Surrogate-model predictions

Formula	Theory	Remark	Result
CsCl-type NdCd(100)/cubic C(110) interface	ML-r2SCAN+rVV10	this method failed a lab check: work of separation	work of separation per unit area 3.8 J m⁻²
TiSi₂(010) [Cmcm]/orthorhombic CaBr₂(010) interface	ML-r2SCAN+rVV10	this method failed a lab check: work of separation	work of separation per unit area 0.6 J m⁻²
Mg(0001) deposited on Mo-terminated Mo₃Si(110)	ML-r2SCAN+rVV10	this method has passed no lab check, and failed one on pairs that react	interface separation energy 2.6 J m⁻²
fcc Ni(110)/trigonal La₂O₂S(0001) interface	ML-r2SCAN+rVV10	this method failed a lab check: work of separation	work of separation per unit area 1.9 J m⁻²
CuZn(110) deposited on Ta₂C(011̄1)	ML-r2SCAN+rVV10	this method has passed no lab check, and failed one on pairs that react	interface separation energy 3 J m⁻²
Fm-3m PrH2(110) on I-42d CuInS2(110)	ML-r2SCAN+rVV10	this method failed a lab check: work of separation	work of separation per unit area 1.7 J m⁻²
D03 Fe₃Al(100)/γ′-Cu₃Al(001) interface	ML-r2SCAN+rVV10	-	work of separation per unit area 3.3 J m⁻²
rock-salt NdTe(100)/hexagonal AuSn(101̄0) interface	ML-r2SCAN+rVV10	-	work of separation per unit area 1.1 J m⁻²
hexagonal C(0001)/rhombohedral Sr₂NBr(101̄1) interface	ML-r2SCAN+rVV10	this method failed a lab check: work of separation	work of separation per unit area 0.3 J m⁻²
Pm-3m Ti3InN(100) on P-3m1 SrZn2As2(10-11)	ML-r2SCAN+rVV10	this method failed a lab check: work of separation	work of separation per unit area 1.9 J m⁻²
MAX-phase Ti₂GaN(0001)/orthorhombic TlF₃(101) interface	ML-r2SCAN+rVV10	this method failed a lab check: work of separation	work of separation per unit area 8.9 J m⁻²
cubic Si(100)/orthorhombic CaTiO₃(100) interface	ML-r2SCAN+rVV10	-	work of separation per unit area 1.5 J m⁻²